Output of a DFT surrogate (not first-principles results).

We ran ML-HSE06 with spin–orbit coupling on the In<sub>0.3125</sub>Ga<sub>0.6875</sub>As<sub>0.375</sub>P<sub>0.625</sub>/GaAs interface (substrate: Si<sub>0.5</sub>Ge<sub>0.5</sub>(110)) (remark: this method failed a lab check) and found that its VBO (In<sub>0.3125</sub>Ga<sub>0.6875</sub>As<sub>0.375</sub>P<sub>0.625</sub> relative to GaAs) is -0.2 eV.